Machine-learning estimates, not calculations

Pm-3m MgAu(110) on P63/mmc Ti(10-10) by ML-predicted r2SCAN+rVV10 -> work of separation 2.83 J m-2
Ni3Sn4 (001) grown on hexagonal NbN (10-12) by ML-predicted r2SCAN+rVV10 -> work of separation 3.47 J m-2